Rough figures, taken from calculations and perturbed at random.

As for Be substituting for Ga or In at the In0.5Ga0.5P/GaAs(001) interface (1.56×10¹⁴ cm⁻²), the ΔE_seg (In0.5Ga0.5P bulk → interface) with approximate r²SCAN comes out at -0.24 eV.
The approximate r²SCAN ΔE relative to the closest pair (lowest found, q = +3, d = 4.78 Å) for a Ti_{In}-V_{O} pair in bixbyite In2O3 (Ia-3, no. 206) is about 0.3 eV.
Modelling F on O's site next to Mg on Hf's site in HfO2 (Pca21) (remark: the host may rearrange around F_O–Mg_Hf(+2); a lower state of F_O–Mg_Hf(+2) may be missing; the host may rearrange around F_O–Mg_Hf(+1)) with approximate r²SCAN, one finds that the (+/2+) CTL above the VBM is 0.54 eV.
The entry for a LuTl gate electrode on a-ZrO2 (remark: a learned potential made the glass) records the approximate r²SCAN work of separation W_sep without relaxation as 3.52 J m-2.
